{"compound": "YGe₂", "space_group": "I4₁/amd, no. 141", "system": "neutral Ge-site vacancy, Ge-rich chemical potentials", "method": "ML-r2SCAN", "formation energy [eV]": -0.11}
{"compound": "CrPo11O25", "space_group": "P1", "system": "neutral O vacancy, O-rich", "method": "ML-r2SCAN", "formation energy [eV]": 1.94}